Surrogate-model predictions

According to surrogate HSE06, an extra, interstitial Mn atom next to an O atom at an interstitial site in diamond-cubic Ge (space group Fd-3m) has a neutral complex dissociation energy of 0.53 eV.